The following values are all machine-learning estimates of the named functional's results, rather than calculations or measurements. Some random noise has been added.

The estimated HSE06 functional places the Eb (energy cost of separating the pair) for neutral defects for Y replacing Sn paired with Mg replacing Sn (Y_Sn–Mg_Sn) in rutile tin(IV) oxide at about -0.3 eV.
In the case of the O–Cd complex (O_i–Cd_Hf) in hafnium zirconium oxide HfZrO4 (Pc, #7, atomically ordered alloy), the E_bind for neutral defects (energy released on pairing) from estimated HSE06 is about 0.4 eV.
Next is the vacancy-P pair (V_{Sn}–P_{Sn}) in cassiterite (O2Sn), where estimated HSE06 puts the binding energy of the complex for neutral defects (energy released on pairing) at 2.9 eV.
Applied to a pair made of a N monovacancy and Mn in an interstitial position in Si$_2$N$_2$O (Cmc2$_1$), estimated HSE06 gives the E$_b$ for neutral defects (positive = bound) as 4.8 eV.
Next is S on N's site next to interstitial Ta in beta-Si3N4 (P63/m), where estimated HSE06 puts the binding energy Eb (neutral pair from neutral constituents, > 0 is attractive) at 0.1 eV.
